# Machine-learning estimates for real and hypothetical materials

Calculations on LaSn5 [P4/mmm] with ML-PBEsol+SOC yield an intrinsic resistivity at 300 K of 32 μΩ-cm.